Machine-learning estimates, not calculations

With ML-estimated HSE06, we obtain for interstitial Mn beside an extra, interstitial Li atom in monoclinic HfO2 a binding energy in the neutral charge state of 1.53 eV.